Predictions of a model fitted to DFT for materials that may not exist.

Task: estimate the ML-r²SCAN result for Zr6Ta12C7N7 (P3m1).
Answer: formation energy -1.16 eV/atom